{"formula": "amorphous Ta81Ge14Ba5 oxide", "xc": "ML-r²SCAN", "remark": "a learned potential made the glass", "static dielectric constant": 17}
{"formula": "amorphous Ga/Al-doped SiO2 (10 cation % Ga and 5 cation % Al)", "xc": "ML-r²SCAN", "remark": "a learned potential made the glass", "static dielectric constant": 4.2}
{"formula": "amorphous arsenic-antimony-selenium (16 at.% As, 15 at.% Sb and 69 at.% Se)", "xc": "ML-r²SCAN", "remark": "a learned potential made the glass", "static dielectric constant": 16}
{"formula": "amorphous Sr29.9Ti13.4O56.7", "xc": "ML-r²SCAN", "remark": "a learned potential made the glass", "static dielectric constant": 14}